These calculated values have been blurred a little, so none is exact

{"compound": "m-hafnium oxide", "system": "In on the Hf site next to a vacancy on the O sublattice", "method": "approximate DFT-HSE06", "binding energy of the complex ((In(Hf)–V(O))• from In(Hf)′ + V(O)••, energy released on pairing) [eV]": 0.93}